# Surrogate-model predictions for possibly hypothetical materials

film of RhGa on InGaAs2 (110)
functional: ML-DFT-r2SCAN
interface energy E_int: 0.89 J/m2